compound	symmetry	functional	transverse wave speed cT [km/s]
rhombohedral Ba2NiSc4Sn	No. 166	ML-r²SCAN	1.98